These calculated values have been blurred a little, so none is exact.

Next is a film of Ru2P on Si(110) (remark: this method failed its lab check), where approximate r2SCAN with HSE06 band edges puts the n-SBH at about 0.25 eV.
The approximate r2SCAN with hybrid band edges number for the barrier height for electrons going from the semiconductor to the insulator of amorphous Lu2Zn2O5 on Si (remark: a learned potential made the glass; this method failed its lab check) is 0.91 eV.
In this work, the n-SBH for a film of TiC on AlGaAs2(110) (remark: this method failed a lab check: a barrier's change between two contacts on one III–V crystal; this method failed a lab check: a barrier's change between two nitrides or other such compounds on Si or Ge) at the approximate r2SCAN with HSE06 band edges level is 1.2 eV.
According to approximate r2SCAN+rVV10 with HSE06 band edges, the n-SBH for cubic Au(111) on a trigonal Ho2O2Se(0001) substrate (remark: this method failed a lab check: a barrier's change between two metals on one substrate; 4f levels left out) equals about 2.52 eV.
Modelling a film of Mg2Er on AlN(000-1) (remark: this method failed its lab check; 4f levels left out) with approximate r2SCAN with HSE06 band edges, one finds that the n-SBH is 2.0 eV.
With the approximate r2SCAN+rVV10 with HSE06 band edges functional, the n-SBH for orthorhombic NiSb2(010) on an orthorhombic Sr3Sn2O7(001) substrate (remark: this method failed a lab check: a barrier's change between two metals on one substrate) works out to 0.44 eV.
In this work, the n-SBH for monoclinic MoTe2(001) on a monoclinic SrSiO3(10-1) substrate (remark: this method failed a lab check: a barrier's change between two metals on one substrate) at the approximate r2SCAN+rVV10 with HSE06 band edges level is about 3.0 eV.
In this work, the n-SBH for a film of LaSn3 on InGaAs2(001) (remark: this method failed its lab check) at the approximate r2SCAN with HSE06 band edges level is about -0.5 eV.
Method: approximate r2SCAN with HSE06 band edges; property: n-SBH; structure: a film of Bi on GaN(0001) (remark: this method failed its lab check); value: about 0.65 eV.
System: GaN with an amorphous ScO1.29N0.14 overlayer (remark: a learned potential made the glass; this method failed a lab check: barrier for electrons); functional: approximate r2SCAN with hybrid band edges; barrier height for electrons going from the semiconductor to the insulator: 1.77 eV.
For a film of FeSn on ZnSe(001) (remark: this method failed its lab check), the n-SBH expected from approximate r2SCAN with HSE06 band edges is 0.5 eV.
